triclinic HgMg3S2Te2 (P1, No. 1) was studied in ML-r2SCANh (remark: without LO-TO splitting), where its highest phonon wavenumber at q = 0 (without LO–TO splitting) equals 339 1/cm. monoclinic Ca2MgTe3 (Cc, No. 9) was studied in ML-r2SCAN+rVV10 (remark: without LO-TO splitting), where its highest phonon wavenumber at q = 0 (without LO–TO splitting) equals 252 1/cm. monoclinic CSe3Zr3 (P21/m, No. 11) was studied in ML-DFT-r2SCAN (remark: without LO-TO splitting), where its highest phonon wavenumber at q = 0 (without LO–TO splitting) equals 560 1/cm. LiSmTe2 (R-3m) was studied in ML-r2SCAN+rVV10 (remark: without LO-TO splitting), where its highest phonon wavenumber at q = 0 (without LO–TO splitting) equals 212 1/cm.